Crystal & Symmetry & Theory & Plasma frequency [eV] \\
\hline
AgZn2GeTe4 & I-4 & ML-r2SCAN+rVV10 & 1.8 \\